# Approximate values from a learned model

When rhombohedral YSiTe3 in R-3, #148 is calculated with ML-r2SCAN, the formation enthalpy is -0.9 eV per atom. We ran ML-r2SCAN+rVV10 on monoclinic ZrTa2O7 in C2/m, #12 and found that its formation enthalpy is -3.3 eV per atom. We ran ML-r2SCAN on monoclinic Cu3Ag2Ga8 in P2/m, #10 and found that its formation enthalpy is 0.0 eV per atom. When monoclinic La2PdBi6 in P2/m, #10 is calculated with ML-r2SCAN+rVV10, the formation enthalpy is -0.6 eV per atom. When Cu2MnZn3Ga2Te8 in P21/c is calculated with ML-r2SCAN, the formation enthalpy is -0.4 eV per atom. We ran ML-r2SCAN on orthorhombic Ba5Nb2O10 in Cmc2_1, #36 and found that its formation enthalpy is -3.1 eV per atom. When AlWSbO6 in P212121 is calculated with ML-PBEsol, the formation enthalpy is -2.2 eV per atom. When rhombohedral LaHfTi6 in R-3, #148 is calculated with ML-r2SCAN, the formation enthalpy is 0.2 eV per atom.